Output of a DFT surrogate (not first-principles results)

At the ML-DFT (r2SCAN) level, Li₃Ti₄NbO₁₂ (#146) shows an electron Fröhlich coupling constant of 4.1. At the ML-DFT (r2SCAN) level, Ga₇AlAs₈ (#216) shows an electron Fröhlich coupling constant of 0.062. According to ML-r²SCAN+rVV10 and r²SCAN, Ga₃SbAs₂ (#9) has an electron Fröhlich coupling constant of 0.041. At the ML-DFT (r2SCAN) level, Pb3SO2 (Fmm2) shows an electron Fröhlich coupling constant of 1.19. At the ML-DFT (r2SCAN) level, Cs4PbO4 (P-1) shows an electron Fröhlich coupling constant of 3.28. According to ML-DFT (r2SCAN), KNd₄AgTe₂O₅ (#4) has an electron Fröhlich coupling constant of 2.94. According to ML-DFT (r2SCAN), Sr₂WMoO₈ (#82) has an electron Fröhlich coupling constant of 6.2. At the ML-DFT (r2SCAN) level, BaNd2ZnO5 (I4/mcm) shows an electron Fröhlich coupling constant of 2.46. At the ML-DFT (r2SCAN) level, Ba₃TaTiNbIn₂O₁₂ (#160) shows an electron Fröhlich coupling constant of 3.8. At the ML-DFT (r2SCAN) level, Ba₃La₂Sb₄ (#2) shows an electron Fröhlich coupling constant of 1.15. According to ML-DFT (r2SCAN), La5Gd3O12 (C2/c) has an electron Fröhlich coupling constant of 2.26. According to ML-DFT (r2SCAN), SrSb₂O₆ (strontium metaantimonate) (#162) has an electron Fröhlich coupling constant of 2.02. According to ML-r²SCAN+rVV10 and r²SCAN, K₂Au₂SnS₄ (#2) has an electron Fröhlich coupling constant of 1.80. According to ML-DFT (r2SCAN), CsPrMo₂O₈ (#49) has an electron Fröhlich coupling constant of 6.5. At the ML-DFT (r2SCAN) level, K₄PbO₄ (#2) shows an electron Fröhlich coupling constant of 3.10. According to ML-DFT (r2SCAN), Cu₂Mn₃Se₄ (#33) has an electron Fröhlich coupling constant of 0.65. At the ML-DFT (r2SCAN) level, La4O4S3 (Amm2) shows an electron Fröhlich coupling constant of 2.02. According to ML-DFT (r2SCAN), PO(SO₄) (#2) has an electron Fröhlich coupling constant of 3.8. According to ML-DFT (r2SCAN), BaMgO₂ (#129) has an electron Fröhlich coupling constant of 2.69. At the ML-r²SCAN+rVV10 and r²SCAN level, AgGaGeTe₄ (#82) shows an electron Fröhlich coupling constant of 0.272. At the ML-r²SCAN+rVV10 and r²SCAN level, WOs₂Te₆ (#156) shows an electron Fröhlich coupling constant of 0.111. According to ML-DFT (r2SCAN), BaLa₂ZnO₅ (#140) has an electron Fröhlich coupling constant of 2.88. At the ML-DFT (r2SCAN) level, Mg₃Fe₆Cu₂S₁₀ (#1) shows an electron Fröhlich coupling constant of 1.13. According to ML-DFT (r2SCAN), Ba₄ZrN₄ (#2) has an electron Fröhlich coupling constant of 1.93.